Surrogate-model predictions

Formula & Functional & Remark & Work of separation [J/m²] \\
\hline
Pm3̄m TiIr₃(110)/P3̄m1 Sc₂C(011̄1) interface & ML-r²SCAN+rVV10 & - & 4.07 \\
P6₃/mmc Ru(101̄0)/Cmcm ScSi(010) interface & ML-r²SCAN+rVV10 & - & 3.8 \\
MnP-type NiGe(111)–CuZn(110) interface & ML-r²SCAN+rVV10 & this method has passed no lab check, and failed one on pairs that react & 2.3 \\
Sn(100) on HfO2(001) (tetragonal zirconia structure) & ML-r²SCAN+rVV10 & this method failed a lab check: a work of adhesion's change between two substrates & 0.46 \\